Output of a DFT surrogate for real and hypothetical materials:

With ML-DFT-HSE06, we obtain for Zr on La's site in LaBi3Te6 (space group P21/m) (remark: further charges may be stable) a (0/+) defect level above the top of the valence band of 0.94 eV.